Rough figures, taken from calculations and perturbed at random

formula	symmetry	case	theory	remark	result
baddeleyite-type hafnium(IV) oxide	-	tantalum at the hafnium position adjacent to nitrogen at an interstitial site (Ta_Hf–Nᵢ)	approximate HSE06	Ta_Hf–N_i can rearrange into a lower defect; N_i can rearrange into a lower defect	binding energy (positive if they attract) (Fermi level at the host's own trapped hole's level) -0.05 eV
bixbyite In2O3	Ia-3	N on O's site next to Zn on In's site	approximate HSE06	-	binding energy (positive if they attract) (N_O(+3) + Zn_In(-1) → N_O–Zn_In(+2)) 2.22 eV